Machine-learned estimates follow: all values approximate what the named method would give, and none is a calculation or measurement. Some random noise has been added.

ML-DFT (r2SCAN) | the Pd/Si(111) interface with As occupying one Si site (remark: an idealized interface) | bulk-to-interface segregation energy | -0.6 eV
In the case of a single C atom replacing Si at the interface of SiGe(110) with an overlayer of Ni (remark: an idealized interface), the best-site segregation energy (interface minus semiconductor interior) from ML-DFT (r2SCAN) is about -0.9 eV.
In ML-DFT (r2SCAN), the interface segregation energy (referenced to the dopant inside the semiconductor, negative if the best interface site attracts it) associated with S occupying one Si site at the plane of contact between Os and Si(001) (remark: an idealized interface) is -2.6 eV.
Our ML-DFT (r2SCAN) estimate of the segregation energy (dopant energy at the best interface site minus that inside the semiconductor) for vanadium at an interstitial site where Pt3Si meets Ge(001) (remark: an idealized interface) is -2.96 eV.
Using ML-DFT (r2SCAN), we find that the interfacial segregation energy for the Cu/Ge(110) interface with an extra Mn atom between lattice sites (remark: an idealized interface) is -1.3 eV.
System: B at a site normally held by Si sitting between the RhBi (relaxed from COD 9008914) film and the Si(001) surface (remark: an idealized interface); functional: ML-DFT (r2SCAN); segregation energy (energy change on moving the dopant from inside the semiconductor to its most stable interface site): -1.1 eV.
In this work, the dopant segregation energy (positive if the dopant prefers the semiconductor interior to every interface site) for an extra vanadium atom between lattice sites at the boundary between Si(111) and a film of BaGe (remark: an idealized interface) at the ML-DFT (r2SCAN) level is -1.7 eV.
